ML estimates for known or invented materials (not calculations)

Calculations on an O monovacancy (VO) in Zr2Y2O7 (space group Cm, no. 8) with ML-DD-RSH-CAM (remark: further charges may be stable) yield a (0/−) acceptor level above the valence band of 5.8 eV.

With ML-r²SCAN+rVV10, we obtain for In(110) [I4/mmm] grown on AgInTe2(110) [I-42d] (remark: this method failed a lab check) an interface separation energy of 0.6 J m-2.

With ML-r²SCAN, we obtain for La7ZnNi9Ge3Pd8 (space group P1, no. 1) an E_form of -0.6 eV atom⁻¹.

Calculations on Ti6O2Ca17Al7 (space group Fm-3m) with ML-r²SCAN yield an E_form of -0.5 eV atom⁻¹.

With ML-r²SCAN, we obtain for melt-quenched amorphous gallium indium aluminum oxide (Ga0.5In0.35Al0.15O1.5) (remark: a learned potential made the glass) a low-frequency dielectric constant of 13.

With ML-r²SCAN, we obtain for the (101) surface of LiNbO3 (space group Cc) a surface formation energy of 0.9 J m-2.

Calculations on Ni and Si on each other's sites in Hf2NiSi4 (space group Cmcm) (charge: 0) with ML-r²SCAN yield a swap energy ΔE_swap for two nearby atoms of 1.3 eV.

With ML-r²SCAN+rVV10, we obtain for Ni2Cu7Te12 (space group P-31m, no. 162) an estimated VBM–CBM gap of 0.0 eV.

With ML-HSE, we obtain for the (0 1 0) ZrCu2O5 surface (space group P-1, no. 2) (from the bulk band edges) a VBM depth below vacuum of 7.7 eV.

Calculations on YCo5(10-10) [P6/mmm] grown on TiO2(100) [P42/mnm] with ML-r²SCAN+rVV10 (remark: this method failed a lab check) yield an interface separation energy of 2.1 J m-2.

With ML-r²SCAN+rVV10 with HSE06 band edges, we obtain for Cmcm Pd3Te2(010) on Pnma Sb2S3(100) (remark: this method failed a lab check) an n-type Schottky barrier of 0.7 eV.

With ML-r²SCAN+rVV10 with HSE06 band edges, we obtain for an As monovacancy (VAs) in AlZn2AsSe2 (space group Imm2, no. 44) (remark: further charges may be stable) a (0/−) acceptor level above the valence band of 1.4 eV.

Calculations on the (1 0 2) BeGeAs2 surface (space group I-42d, no. 122) (from the bulk band edges) with ML-HSE yield a VBM depth below vacuum of 5.3 eV.

With ML-r²SCAN, we obtain for the (31-1) surface of Ba4Bi2O (space group P21/m) a surface formation energy of 0.4 J m-2.

With ML-r²SCAN+D3, we obtain for melt-quenched amorphous Ge–As–S (29 at.% Ge, 14 at.% As and 57 at.% S) (remark: a learned potential made the glass) a formation energy E_f of -0.2 eV atom⁻¹.

With ML-r²SCAN, we obtain for the (1 1 0) Zr3La2Sr6O15 surface (space group Fmm2, no. 42) a VBM depth below vacuum of 4.9 eV.

With ML-r²SCAN+rVV10, we obtain for melt-quenched amorphous Ge–Te–S (22 at.% Ge, 32 at.% Te and 46 at.% S) (remark: a learned potential made the glass) a ΔE_f of -0.1 eV atom⁻¹.

Calculations on the (010) surface of Sn2Mo3Si4 (space group P21/c) with ML-r²SCAN yield an electron work function of 4.3 eV.

With ML-HSE, we obtain for a Sc self-interstitial (Sc(i)) in AlSc3N4 (space group Cm, no. 8) (remark: further charges may be stable) a (+/0) donor level above the valence band of 3.2 eV.

Calculations on MgF2(101) [P42/mnm] on top of AlGaAs2(001) [P-4m2] [zincblende (100)] with ML-r²SCAN+rVV10 with HSE06 band edges yield an E_v(MgF2) - E_v(AlGaAs2) of -6.1 eV.

With ML-r²SCAN+rVV10 with HSE06 band edges, we obtain for AlF3(10-14) [R-3c] on top of CuGaS2(101) [I-42d] an E_v(AlF3) - E_v(CuGaS2) of -6.5 eV.

With an ML model of a learned potential, we obtain for melt-quenched amorphous Si-Sr-Al-O-N (cation ratio Si:Sr:Al = 70:18:12, N/(N+O) = 0.27) a mass density of 3.0 g cm⁻³.

Calculations on the (0 2 1) Bi4Y5La5B4 surface (space group Cmce, no. 64) with ML-r²SCAN+rVV10 yield an electron work function of 3.1 eV.

With an ML model of a learned potential, we obtain for melt-quenched amorphous Ge–Te–Se (30 at.% Ge, 58 at.% Te and 12 at.% Se) a mass density of 5.1 g cm⁻³.

With ML-r²SCAN with hybrid band edges, we obtain for the Zr0.8Si0.2Se2/SiGe3 heterojunction (remark: a learned potential made the glass; this method failed a lab check) an E_c(Zr0.8Si0.2Se2) - E_c(SiGe3) of 1.2 eV.

Calculations on melt-quenched amorphous zirconium calcium oxide (Ca/(Zr+Ca) = 0.22) with ML-r²SCAN with HSE06's shift (remark: a learned potential made the glass; this method failed a lab check) yield an estimated Tauc-plot optical bandgap of 5.2 eV.

Calculations on Zr on Ac's site in AcBr3 (space group P63/m) (in the growth that favours it most) with ML-r²SCAN+rVV10 with HSE06 band edges (remark: further charges may be stable) yield a defect formation energy with E_F halfway between the VBM and CBM of 1.3 eV.

With ML-HSE, we obtain for a substitutional F impurity at the O site (FO) in Bi2Si3O9 (space group P63/m, no. 176) (remark: further charges may be stable) a (+/0) donor level above the valence band of 3.9 eV.

With ML-r²SCAN, we obtain for Ru and Si on each other's sites in ORuSi (space group Pnma) (charge: 0) a swap energy ΔE_swap for two nearby atoms of 3.3 eV.

Calculations on a C-on-N antisite defect (CN) in C7H5N (space group Pc, no. 7) with ML-HSE (remark: further charges may be stable) yield a (+/0) donor level above the valence band of 0.4 eV.

Calculations on the dilute limit of Au doping in hcp Os with ML-r²SCAN+rVV10 yield an enthalpy of solution from the pure element of 2.1 eV.

Calculations on the (01-15) HfCa2N2 surface (space group P-3m1, no. 164) with ML-r²SCAN+rVV10 yield a surface formation energy of 1.0 J m-2.